Output of a DFT surrogate for possibly hypothetical materials (not calculations):

Formula & Symmetry & Theory & Plasma frequency [eV] \\
\hline
Mg$_{5}$Rh$_{6}$Zn & Immm, #71 & ML-r2SCAN & 6.28 \\